Estimates for ideal, clean interfaces

Mo (100) on V3B2 (100) | ML-estimated r2SCAN+rVV10 | W_sep 6.19 J/m²
Ag2BaSnS4 (001) on ScNbO4 (010) | ML-estimated r2SCAN+rVV10 | W_sep 0.61 J/m²
4H SiC (11-20) on YScO3 (110) | ML-estimated r2SCAN+rVV10 | W_sep 2.86 J/m²
Pm-3m YZn(100) on Pm-3m TmAu(110) | ML-estimated r2SCAN+rVV10 | W_sep 2.31 J/m²
Y2C3 (100) on KMgH3 (100) | ML-estimated r2SCAN+rVV10 (remark: this method failed a lab check: work of separation) | W_sep 0.79 J/m²
RuSi (100) on CdTe (110) | ML-estimated r2SCAN+rVV10 | W_sep 1.09 J/m²
TiO2 (100) [P42/mnm] on BaZnOS (110) | ML-estimated r2SCAN+rVV10 | W_sep 1.17 J/m²
LiGa (100) on Ho (0001) | ML-estimated r2SCAN+rVV10 | W_sep 2.24 J/m²